Estimates from a network trained on simulations for known or invented materials:

| crystal | space group | functional | mean electron effective mass [electron masses] |
|---|---|---|---|
| Ac2 Hf1 Nb2 O9 Zn1 | C2, No. 5 | ML-DFT-r2SCAN | 2.09 |